Estimated by a model fitted to DFT

When the S_C-Te_C complex in 4H-SiC in P63mc is calculated with surrogate HSE06, the fixed-charge binding energy (q = 0) is 0.2 eV.
When the nearest-neighbour pair of Ta substituting for Ga and a single Ge atom replacing Ga in beta-Ga2O3 in C2/m is calculated with ML-HSE06, the defect-pair binding energy for Ge_Ga(+1) + Ta_Ga(0) → Ge_Ga–Ta_Ga(+1) is 0.04 eV.
When one K atom in an interstitial position immediately neighbouring substitutional Nb on the Zr site in m-ZrO2 is calculated with estimated HSE06 (remark: shallow levels aren't counted), the E(+1/0) − E_VBM is 4.14 eV.
When a nearest-neighbor pair of a F_O substitution and an As_O substitution in monoclinic HfO2 is calculated with ML-estimated HSE06, the complex binding energy for total charge +2 is 0.17 eV.
We ran ML-HSE06 on the nearest-neighbour pair of a single O vacancy and substitutional Sr on the Si site in α-quartz SiO2 and found that its binding energy when E_F lies at the conduction band's bottom is 1.23 eV.